Predictions of a model fitted to DFT for materials that may not exist (not simulated directly).

In₀.₇₈Mg₀.₁₂Al₀.₁O₁.₄₄ glass | ML-r2SCAN+rVV10 (remark: a learned potential made the glass) | formation energy per atom: -2.0 eV/atom
Al₀.₇Si₀.₁₆B₀.₁₄O₁.₅₈ glass | ML-r2SCAN+rVV10 (remark: a learned potential made the glass) | formation energy per atom: -3.1 eV/atom